# Learned estimates of DFT results (not simulated directly)

[ML-r²SCAN] TaNiPt2 [Pmmn]: plasma frequency = 3.84 eV
[ML-r²SCAN] YPd6Zn6 [P1]: plasma frequency = 4.09 eV
[ML-r²SCAN] Zn8Zr2Se [P4/mmm]: plasma frequency = 4.30 eV
[ML-r²SCAN] Ni3FeRu2 [P4/mmm]: plasma frequency = 4.75 eV
[ML-r²SCAN] Zr2YTaN [P4/mmm]: plasma frequency = 4.10 eV
[ML-r²SCAN] LaIrGeSn [Cmcm]: plasma frequency = 4.27 eV
[ML-r²SCAN] MoRu2Zn [Fm-3m]: plasma frequency = 2.55 eV
[ML-r²SCAN] NiPd14Au [Amm2]: plasma frequency = 4.73 eV